Surrogate-model predictions

Cu(110)/ThOSe(001) stack; ML-estimated r²SCAN+rVV10 (remark: this method failed a lab check: work of separation); work of separation 1.08 J/m²
Nd(0001)/LiPb(11-20) stack; ML-estimated r²SCAN+rVV10; work of separation 1.47 J/m²
Ta(110)–corundum-type Ga2O3(0001) interface; ML-estimated r²SCAN+rVV10 (remark: this method failed a lab check: a work of adhesion's change between two substrates); work of separation 1.93 J/m²
WN(0001)/hexagonal CdS(0001)B stack; ML-estimated r²SCAN+rVV10 (remark: this method failed a lab check: work of separation); work of separation 3.15 J/m²